Estimated by a model fitted to DFT

- BaMg2Sb2(10-11) on a Sr3GaN3(10-11) substrate: ML-predicted r2SCAN+rVV10 separation work 1.03 J m-2
- K2Pt(111) on a TlSbTe2(0001) substrate: ML-predicted r2SCAN+rVV10 separation work 0.57 J m-2
- Sr(001) bonded to Al-terminated Ti2AlN(0001) (211 MAX structure): ML-predicted r2SCAN+rVV10 (remark: this method has passed no lab check, and failed one on pairs that react) ideal work of separation (W_sep) 1.29 J m-2
- PdCu3(110) on a HoRh(100) substrate: ML-predicted r2SCAN+rVV10 separation work 3.73 J m-2
- PdTe(0001) on a SrS(100) substrate: ML-predicted r2SCAN+rVV10 (remark: this method failed a lab check: work of separation) separation work 1.01 J m-2
- Re(0001) on PbWO4(101) (scheelite structure): ML-predicted r2SCAN+rVV10 (remark: this method failed a lab check: a work of adhesion's change between two substrates) ideal work of separation (W_sep) 0.81 J m-2
- BeSiN2(010) on a MgCN2(01-12) substrate: ML-predicted r2SCAN+rVV10 separation work 0.92 J m-2
- FeF2(110) on a Cu2HgSiS4(110) substrate: ML-predicted r2SCAN+rVV10 separation work 0.55 J m-2
- cubic TaN(100) on a ZrSi2(010) substrate: ML-predicted r2SCAN+rVV10 separation work 2.92 J m-2
- Fd-3m Fe3O4(100) on Fm-3m TiN(100): ML-predicted r2SCAN+rVV10 separation work 3.05 J m-2
- P-3m1 Ni2In3(01-11) on Pm-3n Nb3Ge(110): ML-predicted r2SCAN+rVV10 separation work 3.26 J m-2
- NaI(110) on a ZnSe(110) substrate: ML-predicted r2SCAN+rVV10 separation work 0.26 J m-2
- Cd(0001) bonded to NiSi(111) (MnP structure): ML-predicted r2SCAN+rVV10 (remark: this method has passed no lab check, and failed one on pairs that react) ideal work of separation (W_sep) 1.6 J m-2
- Ti5Al2C3(0001) on a CuGaTe2(103) substrate: ML-predicted r2SCAN+rVV10 (remark: this method failed a lab check: work of separation) separation work 2.85 J m-2
- Ag2F(01-11) on a MgB2(10-11) substrate: ML-predicted r2SCAN+rVV10 separation work 2.26 J m-2
- MoSi2(110) on a Ru5Si3(010) substrate: ML-predicted r2SCAN+rVV10 separation work 4.18 J m-2